rhombohedral cadmium indium sulfide (Cd3In2S6) (space group R3) | ML-r²SCAN shifted to the HSE06 gap + SOC | optical birefringence (λ → ∞) 0.0185